ML estimates (not calculations):

ZnNd2CaS5 in I4/mcm, T = 300 K / ML-r²SCAN / lattice thermal diffusivity (D_lat): 0.75 mm²/s
YBiO3 in R-3, at 300 K / ML-r²SCAN / lattice thermal diffusivity (D_lat): 1.53 mm²/s
MoB2O6 in Pmn21, T = 300 K / ML-r²SCAN+U / lattice thermal diffusivity (D_lat): 1.79 mm²/s
La3PaO7 in Amm2, T = 300 K / ML-r²SCAN / lattice thermal diffusivity (D_lat): 1.45 mm²/s
Dy2CuB8O16 in P21/c, T = 300 K / ML-r²SCAN / lattice thermal diffusivity (D_lat): 1.56 mm²/s
SrBiO2F in P21/m, at 300 K / ML-r²SCAN / lattice thermal diffusivity (D_lat): 1.54 mm²/s
Rb4CaTi2P2O11 in Cc, T = 300 K / ML-r²SCAN / lattice thermal diffusivity (D_lat): 0.60 mm²/s
Sr3Li2Mg3B6O17 in Amm2, at 300 K / ML-r²SCAN / lattice thermal diffusivity (D_lat): 0.79 mm²/s
Ag2Al2Se3S in C2, at 300 K / ML-r²SCAN / lattice thermal diffusivity (D_lat): 0.41 mm²/s
Bi2SeS2 in R-3m, at 300 K / ML-r²SCAN+rVV10 / lattice thermal diffusivity (D_lat): 1.67 mm²/s
BaNi(SO4)2 in C2/m, T = 300 K / ML-r²SCAN+U / lattice thermal diffusivity (D_lat): 0.64 mm²/s
Ba5Cd3Ni2O10 in I41/a, T = 300 K / ML-r²SCAN / lattice thermal diffusivity (D_lat): 0.75 mm²/s
Cs2CoS3 in Cmce, T = 300 K / ML-r²SCAN+U / lattice thermal diffusivity (D_lat): 0.56 mm²/s
BaRaS2 in R-3m, T = 300 K / ML-r²SCAN+rVV10 / lattice thermal diffusivity (D_lat): 3.85 mm²/s
Y3MnAl4RhS13 in Fmm2, T = 300 K / ML-r²SCAN / lattice thermal diffusivity (D_lat): 0.74 mm²/s
CaTi2Co2S4O20 in P-1, T = 300 K / ML-r²SCAN+U / lattice thermal diffusivity (D_lat): 0.67 mm²/s
MgCd2Se3 in Cc, T = 300 K / ML-r²SCAN+rVV10 / lattice thermal diffusivity (D_lat): 2.71 mm²/s
NiBF6 in R-3, T = 300 K / ML-r²SCAN+U / lattice thermal diffusivity (D_lat): 1.88 mm²/s
Sr6O5(O2) in P4/nmm, T = 300 K / ML-r²SCAN / lattice thermal diffusivity (D_lat): 1.33 mm²/s
Mg4Sc4InAu3S16 in I-43d, T = 300 K / ML-r²SCAN / lattice thermal diffusivity (D_lat): 0.80 mm²/s
CdFeAlO4 in P-1, T = 300 K / ML-r²SCAN+U / lattice thermal diffusivity (D_lat): 3.11 mm²/s
Mg4Be2P3N in P-1, at 300 K / ML-r²SCAN+rVV10 / lattice thermal diffusivity (D_lat): 1.97 mm²/s
BaAgScS3 in P21/m, T = 300 K / ML-r²SCAN / lattice thermal diffusivity (D_lat): 0.90 mm²/s
BeAs2 in P43212, T = 300 K / ML-r²SCAN / lattice thermal diffusivity (D_lat): 20.2 mm²/s